In₀.₅₆₂₅Al₀.₄₃₇₅P–Zn₀.₆₈₇₅Mg₀.₃₁₂₅S₀.₅Te₀.₅ heterointerface, strained to GaAs (001) / ML-HSE06 + spin-orbit coupling (remark: this method failed a lab check) / valence band offset ΔE_v (positive if lower in Zn₀.₆₈₇₅Mg₀.₃₁₂₅S₀.₅Te₀.₅): -0.20 eV
AgCuAl2S4 in C2/m, at 300 K / ML-r2SCAN+rVV10 / isotope-pure lattice thermal conductivity (LTC): 2.96 W/m-K
La₇Ta₈VS₈N₁₆(010) in P1, no. 1 / ML-r²SCAN / surface formation energy: 1.14 J m⁻²
amorphous Sc₀.₄₉Ge₀.₄Ti₀.₀₅Al₀.₀₆O₁.₇₂₅ / ML-r²SCAN (remark: a learned potential made the glass) / per-atom formation energy: -2.90 eV per atom
Ca5Sb3 on 6H-SiC(0001) / ML-r²SCAN / areal energy density of the interface: 1.84 J m⁻²
Fr₃HI₂ in Amm2, no. 38 / ML-r2SCAN+rVV10, without spin-orbit coupling, averaged at 300 K, over all directions / average hole effective mass: 5.5 mₑ
Cu₂Sn₃O₈ in C2/m, no. 12 / ML-r²SCAN / compression modulus: 132 GPa
CrBiTe3 in R-3 / ML-r2SCAN+rVV10 (remark: without LO-TO splitting) / top zone-centre optical mode: 215 cm⁻¹
1L-antimonene/Pb(100) interface / ML-r2SCAN+rVV10 / unrelaxed work of separation W_sep: 0.38 J m⁻²
Cs₂MgBiAs in Cmc2₁, no. 36 / ML-r2SCAN+rVV10 / effective mass of holes: 0.83 mₑ
Ni₅SrLa₂Fe₄O₁₅ in Cc, no. 9, neutral missing O atom, O-rich limit / ML-r2SCAN+U / defect formation energy: 3.80 eV
Se₁₆H₁₉OP in P2₁, no. 4 / ML-r2SCAN+rVV10 / formation enthalpy: -0.19 eV per atom
film of MoC(112̄0) (P6̄m2) on PbS(100) (Fm3̄m) / ML-r2SCAN+rVV10 with HSE06 band edges (remark: this method failed a lab check) / electron Schottky barrier: -0.10 eV
amorphous Ta0.8La0.2O2.3 on SiGe / ML-r2SCAN with hybrid band edges (remark: a learned potential made the glass; this method failed a lab check) / conduction band offset (Ta₀.₈La₀.₂O₂.₃ relative to SiGe): 1.27 eV
LaNbIn₂(010) in Cmcm, no. 63 / an ML model of the study of adsorption in HSE06+D4 (starting from r2SCAN's structures) / S adsorption energy (HSE06+D4): -2.32 eV
CaAg₁₅BiPd₄ in Cmce, no. 64, neutral missing Ag atom, Ag-rich limit / ML-r²SCAN / defect formation energy: 0.65 eV